1. LaPd₃Au₂ (P6/mmm, no. 191), (30-31) face: ML-r2SCAN work function 4.12 eV
2. Ba₃V₂O₈ (R-3m, no. 166), Te_O center: ML-r²SCAN with HSE06 band edges (remark: further charges may be stable) (0/−) charge transition level above the VBM 4.51 eV
3. Co(0001) on MoN-ended MoN(11−20) (δ-MoN structure): ML-r²SCAN+rVV10 (remark: this method failed a lab check) reversible work per unit area to separate the interface into two free surfaces 3.61 J/m^2
4. Rb₃Eu(CO₃)₃ (Ama2, no. 40): ML-r2SCAN electron effective mass m* 16.4 m_e
5. ordered Ag₂Sn₀.₅Ge₀.₅O₃ (P-1, no. 2): ML-r2SCAN static relative permittivity 11.8
6. In₀.₁₈₇₅Ga₀.₈₁₂₅As₀.₆₈₇₅Sb₀.₃₁₂₅–In₀.₈₇₅Ga₀.₁₂₅As₀.₅P₀.₅ heterointerface, coherently strained to (001)-oriented InP: ML-HSE06+SOC (remark: this method failed a lab check) conduction band discontinuity ΔEc (positive if higher in In₀.₈₇₅Ga₀.₁₂₅As₀.₅P₀.₅) -0.14 eV
7. Bi₁₂Sc₁₁InO₄₈ (C2, no. 5): ML-r2SCAN compression modulus 158 GPa
8. Sr₃CuPdO₆ (C2/c, no. 15), (11-1) face, from the bulk band edges: ML-HSE06 valence band maximum below the vacuum level 4.20 eV
9. TaCo₅ (Cmmm, no. 65): ML-r2SCAN formation energy -0.02 eV/atom
10. SrPd₃AgAu (I4mm, no. 107): ML-r2SCAN plasma frequency 3.91 eV
11. Fe3Co3Pt2 (Amm2), (100) surface: ML-r2SCAN work function 4.81 eV
12. AgAlP₂S₆ (Fdd2, no. 43), Br_S center: ML-HSE06 (remark: further charges may be stable) (+/0) charge transition level above the VBM 1.59 eV
13. amorphous S95Mg5 oxynitride with 27% N: ML-r2SCAN (remark: a learned potential made the glass) ΔEf -1.60 eV/atom
14. amorphous P50In50 oxide: ML-r²SCAN+rVV10 (remark: a learned potential made the glass) Young's modulus 70 GPa
15. Cr₃OsO₆F₂ (Immm, no. 71): ML-r²SCAN+rVV10 compression modulus 204 GPa
16. Te₉O₂N₈ (P-1, no. 2), (120) face: ML-r2SCAN E_surf 0.15 J/m^2
17. Te in Cu at 700 K: ML-r2SCAN free energy of grain boundary segregation -0.93 eV
18. Ti₅O₂ (C2/c, no. 15), (112) face: ML-r2SCAN E_surf 2.06 J/m^2
19. β-AlIn₀.₂₅Y₀.₇₅O₃–β-Al₁.₅In₀.₂₅Ga₀.₂₅O₃ heterointerface, coherently strained to (001)-oriented β-Al₀.₅Ga₁.₅O₃: an ML model of a dielectric-dependent hybrid+SOC (remark: this method failed a lab check) valence band discontinuity ΔEv (positive if higher in β-AlIn₀.₂₅Y₀.₇₅O₃) 0.12 eV
20. Er₂Pt/InGaP₂ (001) interface: ML-r2SCAN interfacial energy γ -1.23 J/m^2
21. Cu₃TaTe₂Se₂ (Cmm2, no. 35), (110) face: an ML model of the study of adsorption in HSE06 (starting from r²SCAN's structures) H adsorption energy (HSE06) 0.94 eV
22. As (0001) contact to ML h-BN: ML-r²SCAN+rVV10 with HSE06 band edges (remark: this method failed a lab check) n-type Schottky barrier 3.28 eV
23. Ga2Te3 (Cc), I on Te's site: ML-r²SCAN+rVV10 with HSE06 band edges (remark: further charges may be stable) (+/0) charge transition level above the VBM 1.15 eV
24. amorphous Si45Ta41Hf14 oxide: ML-r²SCAN+rVV10 (remark: a learned potential made the glass) density 5.28 g/cc
25. Fr4AmO5 (C2): ML-r2SCAN compression modulus 30.3 GPa
26. ZnAuAlO₄ (Imma, no. 74), (110) face: an ML model of the study of adsorption in HSE06 (starting from r²SCAN's structures) F adsorption energy (HSE06) 1.03 eV
27. Ba₂Ge (Pnma, no. 62), K_Ba center: ML-DD-RSH-CAM (remark: further charges may be stable) (0/−) charge transition level above the VBM 0.00 eV
28. Y₂V₃Ag₃Mo₂O₁₄ (P2/m, no. 10): ML-r²SCAN+U electron effective mass m* 2.26 m_e
29. Al₃Ga₂Fe₄Co₃ (P6₃/mmc, no. 194): ML-r2SCAN formation energy -0.18 eV/atom
30. zinc-blende ZnTe (100) with a cubic RuSi (110) overlayer, coincidence cell 2: ML-r²SCAN+rVV10 (remark: this method failed a lab check) work per unit area to separate the interface into two free surfaces 1.46 J/m^2
31. orthorhombic LiB₃O₅ (100)/α-Mg₃Sb₂ (01-11) heterostructure, coincidence cell 2: ML-r²SCAN+rVV10 with HSE06 band edges valence band discontinuity ΔEv (positive if higher in LiB₃O₅) -5.94 eV
32. ordered NaHgSBr₀.₂₅Cl₀.₇₅ (P-3, no. 147): ML-HSE06 predicted E_gap 3.08 eV